Estimates for ideal, clean interfaces

At the surrogate r²SCAN+rVV10 level, Co2Si(100) (Pnma)/Ta2Ni(211) (I4/mcm) shows an ideal work of separation (W_sep) of 5.91 J m⁻². At the surrogate r²SCAN+rVV10 level, ZrH2(112) (I4/mmm)/TaTe4(100) (P4/mcc) shows an ideal work of separation (W_sep) of 1.38 J m⁻². According to surrogate r²SCAN+rVV10, V(110) in contact with Mo2C(111) (remark: this method has passed no lab check, and failed one on pairs that react) has a separation work of 4.72 J m⁻². At the surrogate r²SCAN+rVV10 level, TbHg(100) (Pm-3m)/TiAl3(101) (I4/mmm) shows an ideal work of separation (W_sep) of 2.76 J m⁻². At the surrogate r²SCAN+rVV10 level, Nb3Pt(110) (Pm-3n)/SrH2(100) (Pnma) (remark: this method failed a lab check: work of separation) shows an ideal work of separation (W_sep) of 2.14 J m⁻². According to surrogate r²SCAN+rVV10, K(110) on RuB2(110) (ruthenium diboride structure) (remark: this method has passed no lab check, and failed one on pairs that react) has a separation work of 1.32 J m⁻². At the surrogate r²SCAN+rVV10 level, C(111) (Fd-3m)/Si3N4(0001) (P6_3/m) shows an ideal work of separation (W_sep) of 5 J m⁻². At the surrogate r²SCAN+rVV10 level, P-6m2 WN(10-12) on Cmc21 Mg2PN3(100) (remark: this method failed a lab check: work of separation) shows an ideal work of separation (W_sep) of 2.58 J m⁻². According to surrogate r²SCAN+rVV10, La2BiO2(103) (I4/mmm)/HfRu(111) (Pm-3m) has an ideal work of separation (W_sep) of 2.31 J m⁻². At the surrogate r²SCAN+rVV10 level, TbZn(100) (Pm-3m)/Ni2Si(101) (Pnma) shows an ideal work of separation (W_sep) of 3.71 J m⁻². At the surrogate r²SCAN+rVV10 level, BaPd(010) (Cmcm)/MnPt(101) (P4/mmm) shows an ideal work of separation (W_sep) of 1.51 J m⁻². According to surrogate r²SCAN+rVV10, Pt2Si(100) (I4/mmm)/ScSe(100) (Fm-3m) has an ideal work of separation (W_sep) of 2.09 J m⁻². At the surrogate r²SCAN+rVV10 level, SrTl(111) (Pm-3m)/C(111) (Fd-3m) (remark: this method failed a lab check: work of separation) shows an ideal work of separation (W_sep) of 2.36 J m⁻². At the surrogate r²SCAN+rVV10 level, CrB4(100) (Pnnm)/ZnO(11-20) (P6_3mc) (remark: this method failed a lab check: work of separation) shows an ideal work of separation (W_sep) of 2.8 J m⁻². At the surrogate r²SCAN+rVV10 level, Au(100) (Fm-3m)/NbN(100) (Fm-3m) shows an ideal work of separation (W_sep) of 1.92 J m⁻². At the surrogate r²SCAN+rVV10 level, Pm-3m PdCu3(100) on P63mc MoN(10-10) shows an ideal work of separation (W_sep) of 3.13 J m⁻². According to surrogate r²SCAN+rVV10, In(110) (I4/mmm)/FeNi3(110) (Pm-3m) has an ideal work of separation (W_sep) of 2.75 J m⁻². At the surrogate r²SCAN+rVV10 level, P42/mnm RuO2(110) on Pm-3n Nb3Ge(100) shows an ideal work of separation (W_sep) of 4.55 J m⁻². According to surrogate r²SCAN+rVV10, Pnma TiB(001) on Pbcm CaNb2O4(100) (remark: this method failed a lab check: work of separation) has an ideal work of separation (W_sep) of 2.72 J m⁻². According to surrogate r²SCAN+rVV10, PbTiO3(100) (P4mm)/Cu2CdSnTe4(001) (I-42m) has an ideal work of separation (W_sep) of 0.56 J m⁻². At the surrogate r²SCAN+rVV10 level, ScGe(010) (Cmcm)/In(101) (I4/mmm) shows an ideal work of separation (W_sep) of 1.38 J m⁻². According to surrogate r²SCAN+rVV10, Cs(100) (Im-3m)/Co2AlSi2(01-11) (P-3m1) has an ideal work of separation (W_sep) of 0.81 J m⁻². According to surrogate r²SCAN+rVV10, Pt2Si(112) (I4/mmm)/TiN(100) (Fm-3m) has an ideal work of separation (W_sep) of 1.76 J m⁻². According to surrogate r²SCAN+rVV10, K2SO4(001) (Pnma)/CsPbCl3(100) (Pm-3m) has an ideal work of separation (W_sep) of 0.35 J m⁻². According to surrogate r²SCAN+rVV10, RbO(001) (Immm)/AuBr(001) (P4_2/ncm) has an ideal work of separation (W_sep) of 0.36 J m⁻². According to surrogate r²SCAN+rVV10, CuZn(110) in contact with LiF(110) (remark: this method failed a lab check: a work of adhesion's change between two substrates) has a separation work of 0.55 J m⁻². At the surrogate r²SCAN+rVV10 level, Os(0001) (P6_3/mmc)/Er(0001) (P6_3/mmc) shows an ideal work of separation (W_sep) of 4.39 J m⁻². According to surrogate r²SCAN+rVV10, Zr2Si(001) (I4/mcm)/In(110) (I4/mmm) has an ideal work of separation (W_sep) of 2.6 J m⁻². According to surrogate r²SCAN+rVV10, HfO2(110) (Pca2_1)/KAlF4(001) (P4/mbm) has an ideal work of separation (W_sep) of 0.63 J m⁻². According to surrogate r²SCAN+rVV10, Ta2C(10-10) (P-3m1)/PtSe2(0001) (P-3m1) has an ideal work of separation (W_sep) of 2.78 J m⁻². According to surrogate r²SCAN+rVV10, WC(10-10) (P-6m2)/ThCl4(001) (I4_1/amd) (remark: this method failed a lab check: work of separation) has an ideal work of separation (W_sep) of 0.39 J m⁻². At the surrogate r²SCAN+rVV10 level, Ba(110) in contact with BeAl2O4(100) (remark: this method failed a lab check: a work of adhesion's change between two substrates) shows a separation work of 2.03 J m⁻².